Surrogate-model predictions

wurtzite GaN, 1NN complex of Ca on the Ga sublattice with Na substituting for Ga / ML-HSE06 / neutral complex dissociation energy: 0.93 eV
polar orthorhombic HfO2, complex of one N atom in place of a host O atom and Lu at a site normally held by Hf at nearest-neighbour separation / ML-HSE06 / defect-pair binding energy for Lu_Hf(-1) + N_O(+2) → Lu_Hf–N_O(+1): 0.5 eV
Hf0.5Zr0.5O2 in hafnia's polar orthorhombic form, with Hf and Zr in alternate (001) planes, La in place of one Hf atom paired with substitutional Sc on the Hf sublattice / surrogate HSE06 / energy lowering upon pairing, La_Hf(+1) + Sc_Hf(+1) → La_Hf–Sc_Hf(+2): 1.01 eV
4H-SiC, Na_Si-Sc_Si complex / estimated HSE06 / binding energy (positive if they attract) (Na_Si(-2) + Sc_Si(-1) → Na_Si–Sc_Si(-3)): -0.62 eV